| compound | theory | remark | result |
|---|---|---|---|
| AlGaAs (Al fraction 0.75)–In0.6875Al0.125Ga0.1875As0.3125P0.6875 heterointerface, coherently strained to (001)-oriented InP | ML-HSE06 + SOC | this method failed a lab check | valence band offset of Al0.75Ga0.25As with respect to In0.6875Al0.125Ga0.1875As0.3125P0.6875 0.1 eV |
| ZnSe–Zn0.5Mg0.5S0.875Se0.125 heterointerface, coherently strained to (001)-oriented In0.25Ga0.75As | ML-HSE06 + SOC | this method failed a lab check | valence band offset of ZnSe with respect to Zn0.5Mg0.5S0.875Se0.125 0.8 eV |